Rough figures, taken from calculations and perturbed at random

[approximate DFT-HSE06] monoclinic HfO2, complex formed by tungsten replacing hafnium and lutetium replacing hafnium (W_Hf–Lu_Hf): (0/+) CTL below the CBM = 2.64 eV
[approximate DFT-HSE06] zinc-blende SiC, complex formed by boron replacing silicon and aluminum replacing silicon (B_Si–Al_Si) (remark: Al_Si(0) may not be converged): binding energy E_b (Al_Si^0 + B_Si^0 -> (Al_Si–B_Si)^0, isolated defects minus complex) = 0.17 eV
[approximate DFT-HSE06] Si-I, complex formed by interstitial silicon and a germanium substitutional (Si_i–Ge_Si): binding energy E_b (Ge_Si^0 + Si_i^2+ -> (Ge_Si–Si_i)^2+, isolated defects minus complex) = -0.23 eV
[approximate DFT-HSE06] baddeleyite (ZrO2), complex formed by tantalum replacing zirconium and magnesium replacing zirconium (Ta_Zr–Mg_Zr): binding energy E_b (Mg_Zr^2- + Ta_Zr^+ -> (Mg_Zr–Ta_Zr)^-, isolated defects minus complex) = 0.51 eV
[approximate DFT-HSE06] monoclinic Ga2O3, complex formed by silicon replacing gallium and nitrogen replacing oxygen (Si_Ga–N_O) (remark: N_O–Si_Ga(+5) is lower with its parts further apart; N_O–Si_Ga(+5) has rearranged away from the named sites; the host may rearrange around N_O–Si_Ga(+5); N_O–Si_Ga(+5) may not be converged): (2+/5+) CTL above the VBM = 0.5 eV
[approximate DFT-HSE06] 2H-WS2 (space group P63/mmc), complex formed by niobium replacing tungsten and carbon replacing sulfur (Nb_W–C_S): binding energy E_b (E_F = E_v + E_g/2, isolated defects minus complex) = -0.35 eV
[approximate DFT-HSE06] quartz (SiO2) (space group P3221), complex formed by a fluorine interstitial defect and carbon replacing oxygen (F_i–C_O) (remark: C_O–F_i(-3) can rearrange into a lower defect; C_O–F_i(-3) may not be converged; C_O–F_i can rearrange into a lower defect): (3-/-) CTL below the CBM = 1.56 eV
[approximate DFT-HSE06] wurtzite BeO, oxygen-site vacancy (V_O): (0/+) CTL above the VBM = 3.96 eV
[approximate DFT-r2SCAN] zinc-blende InP (space group F-43m), migration of the Mg_In–V_In pair, net charge -4 (remark: The guest and the vacancy have formal charges of one sign, so they may repel, and be kept together only by the definition; In r2SCAN a form with the empty site further from the guest, or the host further rearranged, lies up to 0.2 eV below the lowest compact form): migration barrier for 3D diffusion = 1.66 eV
[approximate DFT-HSE06] alpha-Al2O3 (space group R-3c), Ge on Al's site next to Y on Al's site: binding energy E_b (E_F = E_v + E_g/2, isolated defects minus complex) = 0.34 eV
[approximate DFT-HSE06] β-Si3N4 (space group P63/m), P on Si's site next to P on Si's site: (2-/0) CTL above the VBM = 5 eV
[approximate DFT-HSE06] zinc-blende GaAs (space group F-43m), N on As's site next to a vacancy of Ga (remark: v_Ga can rearrange into a lower defect): binding energy E_b (N_As^0 + V_Ga^- -> (N_As–V_Ga)^-, isolated defects minus complex) = 0.56 eV
[approximate DFT-HSE06] c-In2O3, complex formed by a fluorine interstitial defect and fluorine replacing oxygen (F_i–F_O) (remark: F_i can rearrange into a lower defect): binding energy E_b (neutral defects, isolated defects minus complex) = 2.41 eV
[approximate DFT-HSE06] InGaZnO4 (space group P2/m), Li on Zn's site next to interstitial F, an ordered alloy (remark: Li_Zn–F_i(+2) can rearrange into a lower defect; Li_Zn–F_i can rearrange into a lower defect; F_i can rearrange into a lower defect): binding energy E_b (p-type limit, E_F = E_v, isolated defects minus complex) = 0.44 eV
[approximate DFT-HSE06] hafnon (HfSiO4), complex formed by a hafnium-site vacancy and fluorine replacing oxygen (V_Hf–F_O): binding energy E_b (neutral defects, isolated defects minus complex) = 5.64 eV
[approximate DFT-HSE06] HfZrO4 (space group Pc), F on O's site next to F on O's site, an ordered alloy: binding energy E_b (F_O^- + F_O^- -> (F_O–F_O)^2-, isolated defects minus complex) = 0.33 eV